These calculated values have been blurred a little, so none is exact

When a S atom occupying a N site paired with a Sn atom occupying a Ga site in wurtzite GaN is calculated with approximate HSE06, the +2/+1 charge-state transition energy above the VBM is 3.2 eV.
When the +1 state of F in interstitial configuration in LiTaO3 (R3c) (rhombohedral) is calculated with approximate r2SCAN (remark: The r2SCAN search in 80 sites also met a path whose top is at only about 2.2 eV; At the highest saddle the closed shell isn't the lowest electronic state), the kinetic barrier to long-range diffusion (in all three dimensions) is 2.5 eV.